Values estimated by a neural network (not simulated directly)

With ML-r2SCAN meta-GGA, we obtain for CaLaPtGa in Amm2 a reflectivity at 650 nm of 57.0 %. With ML-r2SCAN meta-GGA, we obtain for Th4Zr4PbC7 in P4mm a reflectivity at 650 nm of 43.8 %. With ML-r2SCAN meta-GGA, we obtain for Ba3AgZn2 in P4/mmm a reflectivity at 650 nm of 46.2 %. Calculations on ordered Sc6AuSe0.25S1.75N3 in P1 with ML-r2SCAN meta-GGA yield a reflectivity at 650 nm of 44.0 %. With ML-r2SCAN meta-GGA, we obtain for La2Rh3Ni3B4 in P2/m a reflectivity at 650 nm of 54.0 %. With ML-r2SCAN meta-GGA, we obtain for HoZr5Zn6SnAu2 in P-6m2 a reflectivity at 650 nm of 54.8 %. With ML-r2SCAN meta-GGA, we obtain for OIr5P in P4/mmm a reflectivity at 650 nm of 57.9 %. With ML-r2SCAN meta-GGA, we obtain for Ca28TiAl19Cu21 in I4/mmm a reflectivity at 650 nm of 64.6 %. Calculations on Pd3MgLu8 in R-3 with ML-r2SCAN meta-GGA yield a reflectivity at 650 nm of 57.1 %. Calculations on AgBiTeHf6 in P-31c with ML-r2SCAN meta-GGA yield a reflectivity at 650 nm of 52.1 %. Calculations on Ta3CSe3 in P-3m1 with ML-r2SCAN meta-GGA yield a reflectivity at 650 nm of 45.3 %. Calculations on Ni15Ga in P-6m2 with ML-r2SCAN meta-GGA yield a reflectivity at 650 nm of 68.9 %. Calculations on MgAl5In4Se10 in P-1 with ML-r2SCAN+rVV10 yield a reflectivity at 650 nm of 24.3 %. With ML-r2SCAN meta-GGA, we obtain for BaMg2In4Al in R-3m a reflectivity at 650 nm of 74.0 %. Calculations on Ca5Al2Ga10Pd11 in P4/mmm with ML-r2SCAN meta-GGA yield a reflectivity at 650 nm of 74.3 %. Calculations on Sr2Cu4B3Ni in C2/m with ML-r2SCAN meta-GGA yield a reflectivity at 650 nm of 53.6 %. With ML-r2SCAN meta-GGA, we obtain for Ti4Nb4Mg in I4/mmm a reflectivity at 650 nm of 62.5 %. With ML-r2SCAN meta-GGA, we obtain for Rh5Pd in Cmmm a reflectivity at 650 nm of 82.7 %. With ML-r2SCAN meta-GGA, we obtain for SrPt3Ga5 in Cmcm a reflectivity at 650 nm of 66.0 %. With ML-r2SCAN meta-GGA, we obtain for CrNiPt2AuO8 in F-43m a reflectivity at 650 nm of 21.4 %. Calculations on LaFeIn6 in P4/mmm with ML-r2SCAN meta-GGA yield a reflectivity at 650 nm of 60.3 %. Calculations on Ti2Pd9Zn in P4/mmm with ML-r2SCAN meta-GGA yield a reflectivity at 650 nm of 66.5 %. Calculations on Hf4Ni2PBr in Pm with ML-r2SCAN meta-GGA yield a reflectivity at 650 nm of 44.6 %. With ML-r2SCAN meta-GGA, we obtain for RhVO4 in P4/mmm a reflectivity at 650 nm of 35.3 %.